Estimates, from a fitted model

Columns: ML-estimated band gap E_g [eV]; ML-estimated heat conductivity [W m⁻¹ K⁻¹]; ML-estimated Debye temperature [kelvins]; ML-estimated volume per atom V₀ [Å³]; ML-estimated enthalpy of formation from the elements [eV/atom]
yttrium zinc sulfide (Y₂ZnS₄) is 2.78 3.1 310 24 -2.0
holmium iron chromium oxide (HoFe₀.₇Cr₀.₃O₃) is 1.92 3.2 470 11.3 -2.9
OsIS is 0.98 6.2 180 24 -0.25
Li5K6AlGe6Se19 is 2.19 0.80 190 27 -0.9
Mn₂Rb₇Sb₂Br₁₇ is 2.54 0.38 140 35 -1.4
Sc₃BSeO₉ is 4.97 3.7 540 11.6 -2.8
barium niobium vanadium oxide (BaNb₂V₂O₁₁) is 2.09 2.2 380 15.0 -2.8
MnMgGe₂O₆ is 3.67 4.7 500 11.4 -2.3
RbDy2NaSe4 is 2.88 1.9 230 28 -1.9
rubidium zinc telluride (Rb₂ZnTe₂) is 3.08 0.9 140 39 -1.0
gallium aluminum arsenide (Ga₀.₉₆Al₀.₀₄As) is 1.47 18 340 23 -0.42
lutetium praseodymium vanadium oxide (Lu₀.₄Pr₀.₆VO₄) is 3.40 5.6 390 14.0 -3.1
cadmium tantalum telluride (Cd₂Ta₂Te₇) is 0.24 0.70 150 29 -0.39
gallium(III) selenite is 4.73 2.6 280 13.9 -1.4
CrGeTe2.85Zn0.15 is 0.33 1.2 200 27 -0.29
Cs2SI6 is 1.59 0.52 100 42 -0.74
barium nickel bismuth sulfide (Ba₂NiBiS₅) is 0.86 0.67 230 25 -1.3
Li₂Ti₃Bi₃.₉Sb₀.₁O₁₂ is 3.27 1.3 330 12.7 -2.3
RbPb₀.₀₉Ge₀.₉₁Cl₃ is 3.29 0.51 160 31 -1.5
sodium cadmium sulfide (Na₂Cd₃S₄) is 2.71 1.7 230 23 -0.9
lanthanum iron selenide (LaFeSe₃) is 0.39 1.1 230 23 -1.3
strontium neodymium niobium oxide (Sr₂NdNbO₆) is 3.88 1.8 420 14.6 -3.3
Cd0.09In0.95Te0.05As0.91 is 0.51 5.5 230 28 -0.27
PtNI is 1.27 8 160 23 0.24
CeNa₂Pt₁.₆Sn₀.₄S₇ [#14] is 1.21 1.4 230 22 -1.0
tin strontium sulfide (Sn₀.₉Sr₀.₁S) is 1.23 0.73 230 25 -0.65
tungsten molybdenum oxide (W₀.₆₁Mo₀.₃₉O₂) is 0.83 13 490 11.0 -2.1
LaSnAs3 is 0.47 4.0 240 25 -0.76
Cu₃As₀.₁₂Sb₀.₈₈S₄ is 0.96 2.9 300 19.5 -0.29
ScH11Cl2O6 is 6.20 1.6 340 10.7 -1.4
Sr0.99Ca0.01CrO4 is 2.47 3.4 360 14.3 -2.5
Cs₂KBi₀.₂Ho₀.₈Cl₆ is 4.81 0.57 170 34 -2.3